Machine-learning estimates, not calculations

wurtzite GaN, nitrogen-niobium pair (N_i–Nb_Ga) / estimated hybrid DFT (HSE06) / binding energy (positive if they attract) (Fermi level at mid-gap) 0.97 eV